Machine-learning estimates, not calculations

{"compound": "Pb(111) [Fm-3m] deposited on Ni3S2(10-11) [R32]", "method": "ML-predicted r2SCAN+rVV10", "interface separation energy [J m-2]": 1.17}
{"compound": "Ta(110) bonded to LaPO4(001)", "method": "ML-predicted r2SCAN+rVV10", "remark": "this method failed a lab check: a work of adhesion's change between two substrates", "work of interfacial separation per unit area [J m-2]": 1.21}
{"compound": "WB(112) [I41/amd] deposited on LaP(100) [Fm-3m]", "method": "ML-predicted r2SCAN+rVV10", "remark": "this method failed a lab check: work of separation", "interface separation energy [J m-2]": 2.14}
{"compound": "TaMoN(001) [P4/nmm] deposited on RuAs2(010) [Pnnm]", "method": "ML-predicted r2SCAN+rVV10", "remark": "this method failed a lab check: work of separation", "interface separation energy [J m-2]": 1.55}
{"compound": "FeSi(100) [P213] deposited on PbTe(100) [Fm-3m]", "method": "ML-predicted r2SCAN+rVV10", "interface separation energy [J m-2]": 1.64}
{"compound": "LaH2(110) [Fm-3m] deposited on ZrSi2(021) [Cmcm]", "method": "ML-predicted r2SCAN+rVV10", "interface separation energy [J m-2]": 1.6}
{"compound": "Ru(0001) on CeO2(110) (fluorite structure)", "method": "ML-predicted r2SCAN+rVV10", "remark": "this method failed a lab check: a work of adhesion's change between two substrates", "work of interfacial separation per unit area [J m-2]": 1.86}
{"compound": "NiSi(111) [Pnma] deposited on Hf(10-11) [P63/mmc]", "method": "ML-predicted r2SCAN+rVV10", "interface separation energy [J m-2]": 5.06}
{"compound": "V3Ge(100) [Pm-3n] deposited on SiO2(01-11) [P3221]", "method": "ML-predicted r2SCAN+rVV10", "remark": "this method failed a lab check: work of separation", "interface separation energy [J m-2]": 2.14}
{"compound": "PdCoO2(01-15) [R-3m] deposited on NbB(010) [Cmcm]", "method": "ML-predicted r2SCAN+rVV10", "interface separation energy [J m-2]": 4.25}
{"compound": "P42/mnm V8N(100) on Fm-3m K2Se(111)", "method": "ML-predicted r2SCAN+rVV10", "remark": "this method failed a lab check: work of separation", "interface separation energy [J m-2]": 0.97}
{"compound": "BaCu2O2(100) [I41/amd] deposited on NaBiO3(0001) [R-3]", "method": "ML-predicted r2SCAN+rVV10", "interface separation energy [J m-2]": 1.24}
{"compound": "YH2(111) [Fm-3m] deposited on SnTe(100) [Fm-3m]", "method": "ML-predicted r2SCAN+rVV10", "remark": "this method failed a lab check: work of separation", "interface separation energy [J m-2]": 1.25}
{"compound": "Ta2N(11-2-1) [P-31m] deposited on Cu2SnTe3(010) [Imm2]", "method": "ML-predicted r2SCAN+rVV10", "interface separation energy [J m-2]": 2.21}
{"compound": "CuInS2(110) [I-42d] deposited on KLuS2(10-14) [R-3m]", "method": "ML-predicted r2SCAN+rVV10", "interface separation energy [J m-2]": 0.65}
{"compound": "AgInO2(01-12) [R-3m] deposited on Ag2O(100) [Pn-3m]", "method": "ML-predicted r2SCAN+rVV10", "interface separation energy [J m-2]": 1.26}